Estimates for ideal, clean interfaces

P4₂/mnm ZnSb₂O₆ (100) with a Cmcm InI (010) overlayer by estimated r²SCAN+rVV10 => work of separation 0.6 J/m²
Pt3Sn(111) on Si-ended W5Si3(110) (W5Si3 structure) by estimated r²SCAN+rVV10 (remark: this method has passed no lab check, and failed one on pairs that react) => work of separation 2.91 J/m²
Pnma TiSi(210) on Pm-3m TmIn3(100) by estimated r²SCAN+rVV10 => work of separation 2.04 J/m²
P4₂/mmc PtS (101) with a Pm3̄m TiRu (100) overlayer by estimated r²SCAN+rVV10 (remark: this method failed a lab check: work of separation) => work of separation 3.82 J/m²
R3̄m CdCl₂ (0001) with a C2/m ZnV₂O₆ (001) overlayer by estimated r²SCAN+rVV10 => work of separation 0.22 J/m²
CoAl(110) on KBr(001) (rock salt structure) by estimated r²SCAN+rVV10 (remark: this method failed a lab check: a work of adhesion's change between two substrates) => work of separation 0.33 J/m²
P6₃/mmc LiO (101̄0) with a Fm3̄m PmPo (100) overlayer by estimated r²SCAN+rVV10 (remark: this method failed a lab check: work of separation) => work of separation 1.79 J/m²
P2/c ScTaO₄ (010) with a Pnma TiSi (210) overlayer by estimated r²SCAN+rVV10 (remark: this method failed a lab check: work of separation) => work of separation 1.23 J/m²